Neural-network predictions for materials that may not exist (not first-principles results):

1. trigonal Rb3Hg2ZnF9 [P-3m1, #164]: ML-DFT-r2SCAN CBM effective mass 0.43 m_0
2. Ba11ScPaV4Sb2O30 [P-1]: ML-DFT-r2SCAN CBM effective mass 14.1 m_0